# Predictions of a model fitted to DFT for possibly hypothetical materials

At the ML-DD-RSH-CAM level, an O vacancy (V_O) in Na2MgPo5O12 in No. 13 (remark: further charges may be stable) shows a (0/-) defect level above the top of the valence band of 3.65 eV.
According to ML-r²SCAN+rVV10, Gd2IrTe in No. 63 has a formation energy per atom of -1.18 eV atom⁻¹.
At the ML-r²SCAN+rVV10 level, Ba6N3HBr2 in No. 164 shows a bulk elastic modulus of 41.6 GPa.
At the ML-r2SCAN meta-GGA level, LaLu6CrIn8O24 in No. 8 shows a shear modulus of 64 GPa.
At the ML-r²SCAN+rVV10 with HSE06 band edges level, the ZnTiO3(0001)/Zr(0001) interface shows an E_c − E_F at the interface of 0.76 eV.
According to ML-r2SCAN meta-GGA, Y5Sc24 in I-43m (remark: without LO-TO splitting) has a highest Γ-point phonon frequency of 230 cm⁻¹.
At the ML-RPBE level, the (001) surface of Mn3Pt4 in P4/mmm shows a ΔE_ads(CH3) at the RPBE level of 0.83 eV.
According to ML-r²SCAN+U, NaLi7C4Br16 in I41/acd has an effective mass of electrons of 2.53 m₀.